Estimates, from a fitted model

Columns: ML-estimated direct gap [eV]; ML-estimated formation enthalpy [eV per atom]
BiS0.5Se0.5I (No. 62): 1.46 -0.38
zirconium nitride fluoride (ZrNF): 3.60 -2.80
GaBN2: 5.53 -0.90
Tl2Cs2OS3: 2.30 -0.86
Zn3Ag2Ge2Se8: 1.80 -0.50
In1.1Lu0.9Se5: 1.79 -0.88
Si0.9In0.1S: 2.17 -0.54
MgAs2O6 (No. 12): 5.73 -1.88